Predictions of a model fitted to DFT (not first-principles results).

compound & space group & functional & F$_{vib}$(100 K) [meV atom⁻¹] \\
\hline
TlSH & P2$_1$/m, #11 & ML-r2SCAN & 75.1 \\